Estimates, from a fitted model

# ML-estimated highest phonon frequency [cm⁻¹]; ML-estimated Youngs modulus [gigapascals]; ML-estimated bulk modulus [GPa]; ML-estimated Debye temperature [K]; ML-estimated indentation hardness [GPa]
Rb3Eu2I9, 140, 14.5, 12.0, 102, 0.61
GdNiB3, 840, 268, 164, 528, 14.2
TbCsTa2O7, 920, 155, 96, 346, 7.7
BrH4ClO4, 3100, 16.2, 12.0, 208, 0.427
RuSO4, 1100, 106, 65, 421, 7.7
BaGeTe3, 250, 28.2, 23.9, 148, 1.53
Mg2BrN, 500, 134, 78, 454, 4.87
LuCr3(BO3)4, 1300, 238, 196, 657, 15.0
Cd0.02Mg0.98O, 480, 297, 160, 895, 8.5
NaB3P1.95As0.05S10, 900, 28.8, 18.7, 262, 2.31
Hg0.9Cd0.1C2N2 [I-42d], 2200, 13.9, 13.2, 131, 1.28
SrIn2Os, 190, 81, 71, 200, 3.05
Mn5.95Cr0.799Y0.051Te2.2, 280, 89, 65, 258, 3.25
TiFeBi0.84Nd0.16PbO6, 710, 121, 99, 331, 4.58
YbAuSb2, 160, 67, 69, 172, 2.12
MnIrF7, 660, 30.9, 16.9, 209, 3.33
Ca2Pd3O8 [R-3m, No. 166], 610, 132, 123, 413, 7.4
Cs4MnO3, 480, 27.3, 27.7, 153, 1.38
Bi6In2Hf3Br3, 190, 39.7, 35.8, 129, 1.33
Rb2MnO3, 710, 55, 47.6, 269, 3.15
BaW6 [Pm-3m], 250, 224, 186, 274, 7.4
PrFeO4, 690, 146, 127, 422, 8.3
NbInSi, 390, 195, 129, 382, 6.2
YbI3O9, 870, 63, 44.2, 255, 3.21